Machine-learning estimates, not calculations

crystal  method  remark  work of separation [J/m²]
YGe (010)/hexagonal C (0001)  surrogate r²SCAN+rVV10  -  0.75
P4/mmm NbRu(101) on Fm-3m Ag(100)  surrogate r²SCAN+rVV10  -  2.82
Pm-3m VTc(100) on F-43m GaSb(110)  surrogate r²SCAN+rVV10  this method failed a lab check: work of separation  3.01
P63/mmc Cr2AlC(0001) on P-3m1 SrMg2Bi2(0001)  surrogate r²SCAN+rVV10  this method failed a lab check: work of separation  2.05
Fe (110)/RbLuO2 (10-14)  surrogate r²SCAN+rVV10  this method failed a lab check: work of separation  0.84
fcc Co (100)/Th (111)  surrogate r²SCAN+rVV10  -  4.07
BaCu4S3 (011)/KLuS2 (10-14)  surrogate r²SCAN+rVV10  -  0.85
R-3c Ni3C(01-12) on P63/mmc WB2(0001)  surrogate r²SCAN+rVV10  -  5.25